In3CdAlS7 (P6_3); ML-DFT-r2SCAN; electron mass (in the ab plane): 0.271 m_e
Li3Al3WO8 (R-3m); ML-DFT-r2SCAN; electron mass (in the ab plane): 4.0 m_e
Cu3AuSe2 (R32); ML-DFT-r2SCAN; electron mass (in the ab plane): 0.46 m_e
FrCs2Ag3Bi2 (R-3m); ML-r²SCAN+rVV10; electron mass (in the ab plane): 0.248 m_e
Ag2PtCl6 (P4/mnc); ML-r²SCAN+rVV10; electron mass (in the ab plane): 1.49 m_e
Cs3PbCl7 (P4/mbm); ML-r²SCAN+rVV10; electron mass (in the ab plane): 1.17 m_e
SrMgO2 (P3_121); ML-DFT-r2SCAN; electron mass (in the ab plane): 0.44 m_e
Ca3Ni3PdO8 (R-3m); ML-r²SCAN+U; electron mass (in the ab plane): 0.92 m_e
KMg4Bi3 (P4/mmm); ML-r²SCAN+rVV10; electron mass (in the ab plane): 0.217 m_e
Hg2GeSiP4 (I-4); ML-r²SCAN+rVV10; electron mass (in the ab plane): 0.092 m_e
BaRu2O6 (P-31m); ML-DFT-r2SCAN; electron mass (in the ab plane): 4.0 m_e
Sr2BaSbBr3 (P4/mmm); ML-r²SCAN+rVV10; electron mass (in the ab plane): 0.50 m_e
CaCuTeO6 (P312); ML-DFT-r2SCAN; electron mass (in the ab plane): 5.6 m_e
NaGaH4 (I4_1/a); ML-DFT-r2SCAN; electron mass (in the ab plane): 0.53 m_e
CoN2F2 (P-3m1); ML-r²SCAN+rVV10; electron mass (in the ab plane): 22.6 m_e
Cs2KSb2Cl9 (P-3m1); ML-r²SCAN+rVV10; electron mass (in the ab plane): 0.80 m_e
MgCa3(CO3)4 (R-3); ML-DFT-r2SCAN; electron mass (in the ab plane): 1.76 m_e
Gd2NbO4(PO4) (I-4m2); ML-DFT-r2SCAN; electron mass (in the ab plane): 2.14 m_e
Ba3CaBi2O9 (P-3m1); ML-DFT-r2SCAN; electron mass (in the ab plane): 0.250 m_e
CuMn2GaS4 (I-4); ML-DFT-r2SCAN; electron mass (in the ab plane): 1.12 m_e
KMo(VO4)2 (P-3); ML-r²SCAN+U; electron mass (in the ab plane): 2.28 m_e
K2Na2SeO (P4mm); ML-r²SCAN+rVV10; electron mass (in the ab plane): 0.33 m_e
Ba2LuO3Cl (P4/nmm); ML-DFT-r2SCAN; electron mass (in the ab plane): 0.50 m_e
Zn4Cd12Ga8Te5Se15 (R-3); ML-r²SCAN+rVV10; electron mass (in the ab plane): 0.188 m_e
Zn2CrO4 (I41/amd); ML-r²SCAN+U; electron mass (in the ab plane): 3.2 m_e
CsNaGa2Cl8 (R-3); ML-r²SCAN+rVV10; electron mass (in the ab plane): 0.53 m_e
Sr2CrF6 (P42/mnm); ML-r²SCAN+U; electron mass (in the ab plane): 1.20 m_e
CsK2LaS4 (R-3m); ML-r²SCAN+rVV10; electron mass (in the ab plane): 0.93 m_e
Li3AlH6 (R-3); ML-r²SCAN+rVV10; electron mass (in the ab plane): 0.61 m_e
SrTiTeO6 (P312); ML-r²SCAN+U; electron mass (in the ab plane): 0.70 m_e
Zr3Au4Sb4 (I-42m); ML-DFT-r2SCAN; electron mass (in the ab plane): 0.59 m_e
La4Mn3O8Cl2 (I4/mmm); ML-r²SCAN+U; electron mass (in the ab plane): 0.64 m_e